Calculated results with some random noise added

At the approximate HSE level, F on O's site next to Y on Zr's site in ZrSiO4 [I41/amd] shows a (+/0) CTL above the VBM of 0.55 eV.